Machine-learning estimates, not calculations

R-3m CuRhO2(10-14) on F-43m ZnS(110)
functional: ML-estimated r2SCAN+rVV10
work of separation: 1.05 J/m²

CuAu(101)/B-terminated TaB2(0001) interface
functional: ML-estimated r2SCAN+rVV10
remark: this method has passed no lab check, and failed one on pairs that react
work of separation: 2.5 J/m²

cubic HfRu(100)/trigonal ZrS2(0001) interface
functional: ML-estimated r2SCAN+rVV10
remark: this method failed a lab check: work of separation
work of separation: 2.59 J/m²

R-3m Ba2PCl(0001) on P-3m1 SnSe2(0001)
functional: ML-estimated r2SCAN+rVV10
work of separation: 0.19 J/m²

monoclinic NbTe2(20-1)/α-MoB(001) interface
functional: ML-estimated r2SCAN+rVV10
work of separation: 1.48 J/m²

CsCl-type ThTe(110)/orthorhombic CaAg(001) interface
functional: ML-estimated r2SCAN+rVV10
work of separation: 1.53 J/m²

hexagonal BN(0001)/cubic SnTe(100) interface
functional: ML-estimated r2SCAN+rVV10
work of separation: 0.32 J/m²

CaCu5-type YCo5(11-21)/B2 TiRe(100) interface
functional: ML-estimated r2SCAN+rVV10
work of separation: 4.7 J/m²

MAX-phase Zr2InN(0001)/fcc Pt(110) interface
functional: ML-estimated r2SCAN+rVV10
work of separation: 6.05 J/m²

tetragonal Ti4O5(100)/hexagonal Ni3N(0001) interface
functional: ML-estimated r2SCAN+rVV10
work of separation: 3.67 J/m²

cubic ZrRh3(100)/rhombohedral Pd20Te7(01-12) interface
functional: ML-estimated r2SCAN+rVV10
work of separation: 3.54 J/m²

P4/mmm CoPt(001) on Pnnm FeAs2(001)
functional: ML-estimated r2SCAN+rVV10
remark: this method failed a lab check: work of separation
work of separation: 3.46 J/m²

Fm-3m Au(100) on P63mc CdS(0001)B
functional: ML-estimated r2SCAN+rVV10
remark: this method failed a lab check: work of separation
work of separation: 1.01 J/m²

trigonal Te(10-10)/zinc-blende ZnTe(100) interface
functional: ML-estimated r2SCAN+rVV10
work of separation: 0.35 J/m²

cubic KZnF3(110)/tetragonal InGaAs2(001) [zincblende (100)] interface
functional: ML-estimated r2SCAN+rVV10
work of separation: 0.5 J/m²

cubic Fe(110)/cubic PbSe(100) interface
functional: ML-estimated r2SCAN+rVV10
remark: this method failed a lab check: work of separation
work of separation: 1.81 J/m²